Machine-learning estimates (not simulated directly)

Formula; Symmetry; System; Theory; Remark; Result
Li3RhPt4; Im-3m; -; ML-r2SCAN; -; shear modulus G 72 GPa
Hf2Au on AlP(110); -; -; ML-r2SCAN; -; interface energy E_int 0.6 J m-2
Cr₃Al₂Ge₄; Fdd2; -; ML-r2SCAN; -; estimated band gap 0.0 eV
La₃(BO₃)S₃; Fmm2; -; ML-HSE06; -; optical dielectric constant 5.0
Si₀.₉₁Y₀.₀₆La₀.₀₃O₁.₂₃N₀.₄₈ glass; -; -; an ML model of a learned potential; -; density (d) 2.8 g/cm3
H₂₇C₂₀N₉O₈; P-1; -; ML-r²SCAN+rVV10; -; formation enthalpy -0.3 eV atom⁻¹
CsGe; P-43n; -; ML-r²SCAN+rVV10; -; bulk modulus B 15 GPa
hafnium(0001)–silica(0001) (quartz structure) interface; -; -; ML-r²SCAN+rVV10 with HSE06 band edges; -; n-SBH 2.2 eV
AuSnTe₄; P2/m; -; ML-r²SCAN+rVV10; -; bulk modulus B 37 GPa
barium titanate–lead metastannate heterointerface, coherently strained to (001)-oriented AgTaO₃; -; -; an ML model of a dielectric-dependent hybrid with spin–orbit coupling; this method failed a lab check; valence band offset of the first layer with respect to the second layer -0.2 eV
copper(001)–aluminum fluoride (10−10) (rhombohedral trifluoride type) interface; -; -; ML-r²SCAN+rVV10 with HSE06 band edges; -; n-SBH 2.3 eV
C₈H₉NO₆; P6₃/mmc; -; ML-HSE06; -; optical dielectric constant 2.6
Be₃Zr gate electrode on a-Al₂O₃, with 4.5 interfacial O atoms per nm²; -; -; ML-r2SCAN; "a learned potential made the glass; this method failed a lab check"; effective metal work function 3.7 eV
Cd₃HfS₂Cl₆; Cc; -; ML-r²SCAN+rVV10; -; shear modulus G 13 GPa
osmium(0001)–Hf-terminated hafnium diboride (0001) (aluminium diboride type) interface; -; -; ML-r²SCAN+rVV10; this method failed a lab check; interface separation energy 5.9 J m-2
TlGa₂Te₃; Immm; neutral Ga monovacancy, at the Ga-rich extreme; ML-r²SCAN+rVV10; -; formation energy 0.6 eV
Au3Mn on amorphous HfSiO4; -; -; ML-r2SCAN; "a learned potential made the glass; this method failed a lab check"; effective metal work function 4.9 eV
(011)-oriented Hf₃PbN surface; Cmcm; -; ML-r2SCAN; -; workfunction 3.7 eV
tin(100)–carbon(111) (diamond structure) interface; -; -; ML-r²SCAN+rVV10 with HSE06 band edges; -; n-SBH 3.9 eV
LiZnTiF7; R3; neutral Ti vacancy, Ti-rich; ML-r2SCAN; -; formation energy 16.5 eV
PbNb₆Si₈; P-6m2; -; ML-r2SCAN; -; bulk modulus B 157 GPa
(131)-oriented YIr₅ surface; Cmmm; -; ML-RPBE; -; DFT-RPBE adsorption energy E_ads of N -0.7 eV
SiO₂–K₂O–B₂O₃ glass (67.5 mol% SiO₂, 23.8 mol% K₂O, 8.6 mol% B₂O₃); -; -; ML-r²SCAN with HSE06's shift; "a learned potential made the glass; this method failed a lab check"; estimated Tauc gap 6.1 eV
(10-17)-oriented Mg₂Rh₃P surface; R-3m; -; ML-r2SCAN; -; workfunction 4.0 eV